# Neural-network predictions

With ML-r2SCAN with HSE06 band edges, we obtain for the copper disulfide/CdZnTe₂(001) interface (remark: this method failed a lab check) an electron injection barrier of 0.95 eV. With ML-r2SCAN, from the Fermi surface, we obtain for Ta₄Si₉W₂ [Pm] a mean plasma frequency of 2.62 eV. With ML-r2SCAN+rVV10, we obtain for a-YSiH (atomic ratio Y:Si:H = 20:50:30, 2.417 g/cm3) (remark: a learned potential made the glass) a tensile modulus of 103 GPa. With ML-RPBE, we obtain for a (001) slab of Ru-W-Pt-Au compound Ru₂WPt₂Au₂ [Pnma] a DFT-RPBE adsorption energy E_ads of S of 0.08 eV. With ML-r2SCAN meta-GGA, we obtain for the amorphous SiO₂/HfO₂ interface modified by an oxide layer of 75 at.% Tb and 25 at.% P on a cation basis (remark: a learned potential made the glass; this method failed a lab check; the HfO2 is largely crystalline) a ΔVth of -0.359 V. With ML-r2SCAN meta-GGA, we obtain for the tantalum/aluminum antimonide (001) interface a specific interfacial energy of 0.88 J/m². Calculations on Pt₃Sn(111) on a lanthanum indate (001) substrate with ML-r2SCAN+rVV10 (remark: this method failed a lab check) yield a W_sep of 1.48 J/m². Calculations on a cubic aluminum arsenide (110)/NaTl-type LiGa(110) junction with ML-r2SCAN+rVV10 (remark: this method failed a lab check) yield a W_sep of 1.56 J/m². Calculations on Ba₂CaZn₂Hg₂Se₄O₃ [P3] with ML-r2SCAN meta-GGA yield a high-frequency relative permittivity of 6.06. Calculations on 1L-SnS₂ contacted by yttrium(0001) with ML-r2SCAN+rVV10 with HSE06 band edges (remark: this method failed a lab check) yield an electron injection barrier of 0.74 eV. Calculations on Al₃Te₂Se [Immm] with ML-r2SCAN meta-GGA yield a G-modulus of 27.5 GPa. With ML-DFT (PBEsol), we obtain for a (001) slab of Ag-Au-Sn compound AgAu₃Sn₂ [Cmcm] a work function φ of 4.56 eV. Calculations on LaBi₆₃H₁₄I [R3] with ML-r2SCAN+rVV10 yield an estimated band gap Eg of 0.00 eV. Calculations on a-Zr–Si–C–H (32 at.% Zr, 14 at.% Si, 47 at.% C and 7 at.% H, 2.433 g/cm3) with ML-r2SCAN+rVV10 (remark: a learned potential made the glass) yield a tensile modulus of 190 GPa. With ML-r2SCAN+rVV10, we obtain for a (310) slab of potassium magnesium uranium sulfide (K₃Mg₂US₆) [C2/m] a valence band maximum below the vacuum level of 4.03 eV. With ML-HSE06 hybrid DFT, we obtain for a (001) slab of Ba₃Ca₂Si₂N₆ [C2/c] (from the bulk band edges) a valence band maximum below the vacuum level of 2.11 eV.